Approximate values from a learned model for real and hypothetical materials.

Rh(111) coating on TiSi2(001) (C49 structure) | ML-r²SCAN+rVV10 (remark: this method failed a lab check) | separation work 5.07 J/m2